Properties predicted by machine learning (not simulated directly).

Calculations on Rh on Mg's site in Mg3ZnO4 in Pmmm with ML-HSE06 (remark: further charges may be stable) yield a (+1/0) thermodynamic transition level above the valence band edge of 2.67 eV.